Task: estimate the ML-r2SCAN result for orthorhombic Ga₃Sn₄ (space group No. 47).
Answer: estimated band-gap energy 0.00 eV

Q: What does ML-r2SCAN give for Si₀.₈₈Al₀.₀₈Y₀.₀₄O₁.₉₄ glass (remark: a learned potential made the glass)?
A: The formation energy per atom is -2.96 eV atom⁻¹.

Q: What does ML-HSE06 give for tetragonal LiZnGaSi₃S₃ (space group No. 111)?
A: The estimated band-gap energy is 1.20 eV.

Q: What does ML-r2SCAN give for a (111)-oriented monoclinic Sr₅Al₆O₁₄ surface (space group No. 14)?
A: The surface formation energy is 1.18 J m⁻².

Q: What does ML-r2SCAN give for orthorhombic TiTaNb₂ (space group No. 59)?
A: The bulk resistivity at room temperature is 57 μΩ-cm.

Q: What does ML-r2SCAN give for hexagonal Y₂Sc₃Ga₁₀Ag₉Br₆ (space group No. 194)?
A: The shear modulus G is 20.5 GPa.

Q: What does ML-r2SCAN give for InP(110) covered by ZrPd₃?
A: The interface energy per unit area is 0.86 J m⁻².

Q: What does ML-r2SCAN+rVV10 give for amorphous Nb96Si4 oxynitride with 17% N (remark: a learned potential made the glass)?
A: The formation energy per atom is -2.58 eV atom⁻¹.

Q: What does ML-r2SCAN+rVV10 with HSE06 band edges give for Pm-3m ErMg(100) on Aem2 Bi2TeO5(100) (remark: this method failed a lab check; 4f levels left out)?
A: The n-type Schottky barrier is 0.92 eV.

Q: What does ML-r2SCAN with HSE06 band edges give for Te on F's site in Ba2ZnF6 (space group I4/mmm) (remark: further charges may be stable)?
A: The donor level (+1/0) above Ev is 2.61 eV.

Q: What does ML-r2SCAN give for hexagonal Ni₁₂Pd₂Si₇ (space group No. 174)?
A: The free-carrier plasma frequency is 3.02 eV.

Q: What does ML-PBEsol give for MAX-phase Ti₂GaN?
A: The bulk resistivity at room temperature is 20.9 μΩ-cm.

Q: What does ML-r2SCAN give for crystalline Cu₃Tl in contact with a-HfO₂, with 2 interfacial O atoms per nm² (remark: a learned potential made the glass)?
A: The unrelaxed W_sep is 1.47 J m⁻².

Q: What does ML-r2SCAN give for trigonal Mg₈Ga₃Co₂Pt₇ (space group No. 156)?
A: The E_f is -0.66 eV atom⁻¹.

Q: What does ML-r2SCAN+rVV10 give for 2L-NbCoTe₄ (remark: this method failed a lab check)?
A: The separation work is 0.365 J m⁻².

Q: What does ML-HSEsol give for Cu8Ga7HfO16 (space group I-4)?
A: The estimated band-gap energy is 0.00 eV.

Task: estimate the ML-r2SCAN result for the (10-11) surface of Na3Li5CuPSe7 (space group R-3).
Answer: ionization potential (IP) 4.19 eV

Task: estimate the ML-r2SCAN result for tetragonal Hf₆ZnSnC (space group No. 122).
Answer: free-carrier plasma frequency 2.23 eV

Q: What does ML-r2SCAN give for orthorhombic Ni₂TeO₅ (space group No. 33)?
A: The optical dielectric constant is 4.67.

Q: What does ML-r2SCAN0 give for monoclinic Na₃IrCl₆ (space group No. 14)?
A: The estimated band-gap energy is 4.91 eV.

Task: estimate the ML-r2SCAN+rVV10 result for the Ag(111)/ZrNCl monolayer contact.
Answer: unrelaxed work of adhesion 0.42 J m⁻²

Task: estimate the ML-r2SCAN with HSE06 band edges result for Asᵢ in monoclinic NbAsO₄ (space group No. 4) (in the growth regime where the defect forms most readily) (remark: further charges may be stable).
Answer: ΔHf (EF = E_VBM + Eg/2) 1.03 eV

Q: What does ML-r2SCAN+rVV10 with HSE06 band edges give for P4/mmm K2PdCl4(111) on F-43m GaAs(100)?
A: The valence band lineup (K₂PdCl₄ measured from GaAs) is -2.47 eV.

Task: estimate the ML-HSE06 result for monoclinic Cu₃(TeO₃)₂F₂ (space group No. 12).
Answer: optical dielectric constant 3.73

Q: What does ML-r2SCAN give for cubic Na₆Sr₁₈Li₂Mn (space group No. 225)?
A: The shear modulus G is 5.7 GPa.

Task: estimate the ML-r2SCAN result for rhombohedral Sr₃Sc₄O₉ (space group No. 148).
Answer: estimated band-gap energy 4.24 eV

Q: What does ML-HSE06+D3 give for rhombohedral BiNi₂P₇F₂₄ (space group No. 160)?
A: The estimated band-gap energy is 3.80 eV.

Q: What does ML-r2SCAN+rVV10 with HSE06 band edges give for P3̄m1 Ba₅Ta₄O₁₅(0001) with a P6₃/mmc PtSb(101̄1) overlayer (remark: this method failed a lab check)?
A: The n-type Schottky barrier is 1.10 eV.

Task: estimate the ML-r2SCAN result for crystalline Pd3Al on amorphous ZrO2 (remark: a learned potential made the glass).
Answer: unrelaxed W_sep 1.46 J m⁻²

Task: estimate the ML-r2SCAN+rVV10 result for the (001) surface of PuSnOSe2 (space group P4/nmm).
Answer: surface formation energy 0.27 J m⁻²

Q: What does ML-r2SCAN give for GaN(101̄0) covered by PdCoO₂?
A: The interface energy per unit area is -0.45 J m⁻².

Task: estimate the ML-r2SCAN+rVV10 with HSE06 band edges result for R-3m KErTe2(10-14) on R3m MoS2(0001) (remark: 4f levels left out).
Answer: valence band lineup (KErTe₂ measured from MoS₂) 0.92 eV